These calculated values have been blurred a little, so none is exact.

For the Ga0.625Al0.375Sb/Ga0.375Al0.625Sb heterojunction, pseudomorphic on Al0.375Ga0.625Sb(001), the approximate HSE06 + spin-orbit coupling hole barrier from the first layer into the second is 0.13 eV.
At the approximate HSE06 + spin-orbit coupling level, the hole barrier from the first layer into the second for the In0.5Ga0.5As0.9375P0.0625/indium phosphide heterojunction, pseudomorphic on InP(001) is 0.53 eV.
Turning to GaAs0.4375P0.125Sb0.4375/InP on InP(001), the approximate HSE06 + spin-orbit coupling hole barrier from the first layer into the second amounts to about 0.95 eV.
As for the GaSb0.6875As0.3125/gallium antimonide heterojunction, pseudomorphic on GaSb(001), the hole barrier from the first layer into the second with approximate HSE06 + spin-orbit coupling comes out at 0.07 eV.
Estimated hole barrier from the first layer into the second for the zinc selenide/Mg0.3125Zn0.6875Se heterojunction, pseudomorphic on ZnSe(001) (approximate HSE06 + spin-orbit coupling): about 0.36 eV.
Approximate HSE06 + spin-orbit coupling predicts the hole barrier from the first layer into the second for Al0.4375Ga0.5625As0.5625Sb0.4375/In0.375Al0.125Ga0.5As on InP(001) to be about 0.0 eV.
For the hole barrier from the first layer into the second of GaAs0.4375Sb0.5625/Al0.5625Ga0.4375As0.4375Sb0.5625 on InP(001), approximate HSE06 + spin-orbit coupling yields about 0.4 eV.
Our approximate HSE06 + spin-orbit coupling estimate of the hole barrier from the first layer into the second for the AlP0.5As0.5/gallium phosphide heterojunction, pseudomorphic on AlP(001) is -0.25 eV.
Approximate dielectric-dependent hybrid + spin-orbit coupling predicts the hole barrier from the first layer into the second for the β-Ga1.5In0.5O3/β-Al0.25In0.25Ga1.5O3 heterojunction, pseudomorphic on β-In0.5Ga1.5O3(−201) (remark: this method failed a lab check: barrier for holes) to be about -0.07 eV.
The approximate dielectric-dependent hybrid + spin-orbit coupling hole barrier from the first layer into the second for KNbO3/BaZr0.5Ge0.5O3 on KNbO3(001) is 0.63 eV.
Modelling the CdTe0.6875S0.3125/Mg0.8125Zn0.1875Te heterojunction, pseudomorphic on Zn0.1875Mg0.8125Te(001) with approximate HSE06 + spin-orbit coupling, one finds that the hole barrier from the first layer into the second is 0.3 eV.
Approximate HSE06 + spin-orbit coupling | the Ga0.6875In0.3125Sb/InSb0.4375As0.5625 heterojunction, pseudomorphic on InAs0.5625Sb0.4375(001) (remark: a layer has next to no gap) | hole barrier from the first layer into the second | about 0.23 eV
Approximate HSE06 + spin-orbit coupling | Cd0.1875Mg0.8125S0.6875Se0.3125/GaAs on GaAs(110) | hole barrier from the first layer into the second | -1.98 eV
According to approximate HSE06 + spin-orbit coupling, the hole barrier from the first layer into the second for the Ga0.8125In0.1875P/Al0.75In0.25P heterojunction, pseudomorphic on Al0.6875Ga0.3125P(001) equals about 0.38 eV.
Density functional theory with approximate dielectric-dependent hybrid + spin-orbit coupling puts the hole barrier from the first layer into the second for K0.5Ag0.5Ta0.75Nb0.25O3/Ba0.5Pb0.5TiO3 on SrTiO3(001) at about -0.77 eV.
